Predictions of a model fitted to DFT for real and hypothetical materials (not simulated directly):

Task: estimate the ML-r²SCAN result for the (10-1) surface plane of monoclinic AcGa3O6 (space group C2/c).
Answer: VBM depth below vacuum 6.55 eV

Task: estimate the ML-r²SCAN result for the (210) surface of TiSi7C8 (space group F-43m).
Answer: VBM depth below vacuum 5.12 eV

Task: estimate the ML-r²SCAN+rVV10 result for the (105) surface plane of tetragonal Ba7Mg7Be21O37 (space group P4/mmm).
Answer: VBM depth below vacuum 4.55 eV

Q: What does ML-r²SCAN give for the (001) surface plane of triclinic C16H8N2 (space group P-1)?
A: The VBM depth below vacuum is 5.06 eV.

Q: What does ML-r²SCAN+rVV10 give for the (001) surface plane of monoclinic EuHfF7 (space group P2_1/m)?
A: The VBM depth below vacuum is 9.23 eV.

Task: estimate the ML-r²SCAN+rVV10 result for the (101) surface plane of tetragonal Sr5Al6Zn3SiS19 (space group P4mm).
Answer: VBM depth below vacuum 5.69 eV

Q: What does ML-r²SCAN give for the (102) surface plane of tetragonal BaMg2(PO4)2 (space group I4_1/acd)?
A: The VBM depth below vacuum is 5.98 eV.

Task: estimate the ML-r²SCAN result for the (001) surface of AuScSnS3 (space group Cmcm).
Answer: VBM depth below vacuum 5.32 eV

Task: estimate the ML-r²SCAN result for the (31-1) surface of KScMoO5 (space group C2/m).
Answer: VBM depth below vacuum 6.54 eV

Q: What does ML-r²SCAN give for the (011) surface plane of monoclinic Ba3Hf2Te7 (space group P2_1/c)?
A: The VBM depth below vacuum is 4.42 eV.

Q: What does ML-r²SCAN+rVV10 give for the (100) surface plane of orthorhombic BaLu2Se4 (space group Pnma)?
A: The VBM depth below vacuum is 4.38 eV.

Task: estimate the ML-r²SCAN+rVV10 result for the (100) surface plane of tetragonal CsLiZn2O3 (space group P4_2/mnm).
Answer: VBM depth below vacuum 3.84 eV